# ML estimates for real and hypothetical materials (not calculations)

[ML-r2SCAN] Pd4AgAl5 (space group P4/mmm), (103) slab: work function = 4.67 eV
[ML-r2SCAN+rVV10] LaP (space group Fm-3m), (331) surface: work function = 3.31 eV
[ML-r2SCAN] TaPd2Au6 (space group C2/m), (001) slab: work function = 4.92 eV
[ML-r2SCAN] Sr21Nd6O26 (space group I4/mmm), (1112) slab: work function = 2.81 eV